At the ML model of the study of adsorption in HSE06 (starting from r²SCAN's structures) level, the (0001) surface of Y4InN3 (P63/mmc) shows an adsorption energy of H by HSE06 of -1.55 eV.
At the ML-r²SCAN+rVV10 level, Rh(001)/LaAlO₃(10−10) (remark: this method failed a lab check) shows a work of separation of 1.46 J/m².